# A fitted model's guesses for known or invented materials (not simulated directly)

We ran ML-r2SCAN shifted to the HSE06 gap + SOC on KBi2Br7 (P-1, no. 2) and found that its optical anisotropy Δn (589 nm) is 0.053.
We ran ML-r2SCAN on InRh(BO3)2 (R-3) (at 300 K) and found that its κL at 100 nm grain size is 12.5 W/mK.